Estimates for ideal, clean interfaces

- I4₁/amd YVO₄(100) deposited on P2₁/m V₂O₅(001): estimated r²SCAN+rVV10 work of separation 0.51 J/m²
- Fm-3m RbI(110) deposited on Pm-3m BaSnO₃(110): estimated r²SCAN+rVV10 work of separation 0.58 J/m²
- P4₁32 Mo₃Al₂C(100) deposited on Fm-3m TaN(100): estimated r²SCAN+rVV10 work of separation 4.01 J/m²
- Fm-3m Al(111) deposited on Pm-3m CoGa(110): estimated r²SCAN+rVV10 work of separation 2.71 J/m²
- CuZn(110)/AlN(11−20) stack: estimated r²SCAN+rVV10 (remark: this method failed its lab check) work of separation 1.57 J/m²
- P4/mmm MnAl(201) on Pnma Ni2Si(101): estimated r²SCAN+rVV10 work of separation 3.68 J/m²
- P63/mmc AlTi4N3(0001) on P6/mmm AlB2(10-11): estimated r²SCAN+rVV10 work of separation 4.81 J/m²
- P-42₁c Pd₄Se(001) deposited on Pm-3m Cu₃Au(100): estimated r²SCAN+rVV10 work of separation 3.81 J/m²
- Pnnm CrB₄(101) deposited on Fd-3m HfW₂(100): estimated r²SCAN+rVV10 work of separation 5.55 J/m²
- Cu₃Au(111)/corundum-type Ga₂O₃(0001) stack: estimated r²SCAN+rVV10 (remark: this method failed a lab check: a work of adhesion's change between two substrates) work of separation 1.44 J/m²
- Pm-3m CoAl(110) deposited on Cmce CoGe₂(110): estimated r²SCAN+rVV10 work of separation 3.21 J/m²
- P4₂/mnm SnO₂(100) deposited on P4₂/ncm AuBr(001): estimated r²SCAN+rVV10 work of separation 0.23 J/m²